According to ML-HSE06+SOC, Al0.4375Ga0.5625Sb/In0.375Al0.625As0.5Sb0.5 on GaSb(001) (remark: this method failed a lab check) has a conduction band offset Ec(second layer) − Ec(first layer) of -0.27 eV.
According to ML-HSE06+SOC, the junction between AlSb0.25P0.75 and Ge0.34375Si0.65625, coherently strained to (110)-oriented Ge (remark: this method failed a lab check) has a conduction band offset Ec(second layer) − Ec(first layer) of -0.05 eV.
At the ML-HSE06+SOC level, the junction between GaSb0.5625As0.4375 and Al0.6875In0.3125As, coherently strained to (001)-oriented GaAs (remark: this method failed a lab check) shows a conduction band offset Ec(second layer) − Ec(first layer) of 0.00 eV.
According to ML-HSE06+SOC, GaAs/In0.5Ga0.5As0.9375P0.0625 on In0.375Ga0.625As(110) (remark: this method failed a lab check) has a conduction band offset Ec(second layer) − Ec(first layer) of -0.03 eV.